formula & functional & remark & result \\
\hline
GaP$_{0.4375}$As$_{0.5625}$/Al$_{0.1875}$Ga$_{0.8125}$As$_{0.875}$P$_{0.125}$ heterostructure grown on GaAs(001) & ML-HSE06+SOC & this method failed a lab check & conduction band offset ΔE$_{c}$ (positive if lower in GaAs$_{0.5625}$P$_{0.4375}$) -0.1 eV \\
CdS/Zn$_{0.5625}$Mg$_{0.4375}$S$_{0.4375}$Te$_{0.5625}$ heterostructure grown on InP(001) & ML-HSE06+SOC & this method failed a lab check & conduction band offset ΔE$_{c}$ (positive if lower in CdS) 1.2 eV \\
InP/GaP$_{0.6875}$As$_{0.3125}$ heterostructure grown on GaAs(001) & ML-HSE06+SOC & this method failed a lab check & conduction band offset ΔE$_{c}$ (positive if lower in InP) 0.3 eV \\
Sn$_{0.0625}$Si$_{0.9375}$/Ge heterostructure grown on Ge(110) & ML-HSE06+SOC & this method failed a lab check & conduction band offset ΔE$_{c}$ (positive if lower in Si$_{0.9375}$Sn$_{0.0625}$) 0.4 eV \\
GaAs/GaAs$_{0.125}$P$_{0.625}$Sb$_{0.25}$ heterostructure grown on GaAs(110) & ML-HSE06+SOC & this method failed a lab check & conduction band offset ΔE$_{c}$ (positive if lower in GaAs) 0.3 eV \\
GaAs/GaSb$_{0.6875}$As$_{0.3125}$ heterostructure grown on InP(001) & ML-HSE06+SOC & this method failed a lab check & conduction band offset ΔE$_{c}$ (positive if lower in GaAs) 0.4 eV \\
In$_{0.5}$Al$_{0.5}$As$_{0.0625}$P$_{0.9375}$/MgS heterostructure grown on GaAs$_{0.875}$P$_{0.125}$(110) & ML-HSE06+SOC & this method failed a lab check & conduction band offset ΔE$_{c}$ (positive if lower in In$_{0.5}$Al$_{0.5}$As$_{0.0625}$P$_{0.9375}$) 0.4 eV \\
In$_{0.3125}$Ga$_{0.6875}$As$_{0.8125}$Sb$_{0.1875}$/In$_{0.0625}$Al$_{0.9375}$As$_{0.5625}$Sb$_{0.4375}$ heterostructure grown on In$_{0.375}$Al$_{0.625}$As(110) & ML-HSE06+SOC & this method failed a lab check & conduction band offset ΔE$_{c}$ (positive if lower in In$_{0.3125}$Ga$_{0.6875}$As$_{0.8125}$Sb$_{0.1875}$) 0.6 eV \\
In0.8125Ga0.1875As/InAs0.125P0.875 on InAs0.25P0.75(001) & ML-HSE06+SOC & this method failed a lab check & conduction band offset ΔE$_{c}$ (positive if lower in In$_{0.8125}$Ga$_{0.1875}$As) 0.4 eV \\
In0.1875Al0.125Ga0.6875As0.875Sb0.125/In0.1875Al0.5625Ga0.25As on GaAs(001) & ML-HSE06+SOC & this method failed a lab check & conduction band offset ΔE$_{c}$ (positive if lower in In$_{0.1875}$Al$_{0.125}$Ga$_{0.6875}$As$_{0.875}$Sb$_{0.125}$) 0.3 eV \\
GaP$_{0.1875}$As$_{0.8125}$/In$_{0.5}$Ga$_{0.5}$As$_{0.875}$P$_{0.125}$ heterostructure grown on GaAs(001) & ML-HSE06+SOC & this method failed a lab check & conduction band offset ΔE$_{c}$ (positive if lower in GaAs$_{0.8125}$P$_{0.1875}$) -0.4 eV \\
Ge/In$_{0.5}$Al$_{0.3125}$Ga$_{0.1875}$P heterostructure grown on Si$_{0.71875}$Ge$_{0.28125}$(001) & ML-HSE06+SOC & this method failed a lab check & conduction band offset ΔE$_{c}$ (positive if lower in Ge) 0.0 eV \\
In$_{0.3125}$Ga$_{0.6875}$As$_{0.75}$Sb$_{0.25}$/Al$_{0.4375}$Ga$_{0.5625}$As$_{0.75}$Sb$_{0.25}$ heterostructure grown on InAs(001) & ML-HSE06+SOC & this method failed a lab check & conduction band offset ΔE$_{c}$ (positive if lower in In$_{0.3125}$Ga$_{0.6875}$As$_{0.75}$Sb$_{0.25}$) 0.5 eV \\
Ga$_{0.8125}$In$_{0.1875}$Sb/In$_{0.125}$Al$_{0.5625}$Ga$_{0.3125}$Sb heterostructure grown on AlSb(001) & ML-HSE06+SOC & this method failed a lab check & conduction band offset ΔE$_{c}$ (positive if lower in In$_{0.1875}$Ga$_{0.8125}$Sb) 0.6 eV \\
Ge$_{0.25}$Si$_{0.75}$/Zn$_{0.9375}$Mg$_{0.0625}$S$_{0.1875}$Se$_{0.8125}$ heterostructure grown on ZnS$_{0.1875}$Se$_{0.8125}$(001) & ML-HSE06+SOC & this method failed a lab check & conduction band offset ΔE$_{c}$ (positive if lower in Si$_{0.75}$Ge$_{0.25}$) 0.4 eV \\
Al$_{0.25}$In$_{0.75}$As/In$_{0.3125}$Al$_{0.5}$Ga$_{0.1875}$As heterostructure grown on InP(001) & ML-HSE06+SOC & this method failed a lab check & conduction band offset ΔE$_{c}$ (positive if lower in In$_{0.75}$Al$_{0.25}$As) 0.4 eV \\